Output of a DFT surrogate for materials that may not exist (not calculations).

Within ML-r2SCAN+rVV10, Ge4V4Re2O25 (space group P-1) is found to have a predicted Eg of 2.67 eV.

Within ML-r2SCAN+rVV10, dysprosium oxide (110) [Ia3̄] covered by barium titanate (100) [Amm2] (remark: this method failed a lab check) is found to have a work of separation of 2.15 J/m^2.